Estimates, from a fitted model

Columns: ML-estimated optical dielectric constant; ML-estimated Debye temperature [K]; ML-estimated static dielectric constant ε_s
CoCl3, 4.42, 228, 5.4
Ge3Nb2NiO9 (Pm-3m, no. 221), 5.2, 418, 17.9
Te3P2, 30.0, 176, 87
Fe5.72Mn0.28TeO12, 5.7, 552, 19.0
Sr2PF, 5.0, 305, 13.7
I4/mmm Lu2CuO4, 5.8, 358, 16.3
CdBi4Pb2O9, 5.7, 209, 33.1
Li3FeO3, 3.65, 609, 11.7
Gd1.99Sm0.01O3, 3.92, 366, 14.4
Fd-3m HgAs2S4, 7.8, 161, 25.7
Ba5Eu4S11, 5.7, 234, 14.2
Y2MnPtO6, 5.1, 400, 16.0
Fd-3m In0.08Si0.92, 13.3, 488, 13.3
CdCu2GeSe3.3S0.7, 8.4, 238, 12.0
NdSb2HO4, 4.93, 277, 14.9
HoInSbP, 12.5, 236, 19.9
HgCl4, 3.73, 119, 7.0
aluminium monoselenide, 6.3, 243, 8.4
Cu3GaGe5LiO15, 3.39, 472, 8.8
BaBe2P2 (P-3m1, no. 164), 8.8, 438, 17.9
Li4BeP2 (R-3m, no. 166), 5.8, 526, 10.6
BaNdGdO4, 4.27, 351, 23.3
Ga0.4In0.6N, 6.0, 459, 11.5
RuSb3, 23.7, 269, 34.0
triberyllium diphosphide (P42/nmc, no. 137), 8.1, 753, 11.0
Rb0.4Cs0.6Li2Cl3 (Pbcn, no. 60), 2.48, 227, 7.2
Al0.64Fe0.23Ga0.0104In0.1196N, 5.4, 666, 13.0
Al0.64In0.0936Dy0.0364Ga0.23N, 4.55, 688, 10.5
Pb1.83Mg1.4Nb0.6O6.39, 4.74, 369, 20.9
BaMn2SnS4, 7.1, 255, 19.4
NaGaS2, 4.25, 265, 9.0
TlHoSe2, 7.8, 182, 23.1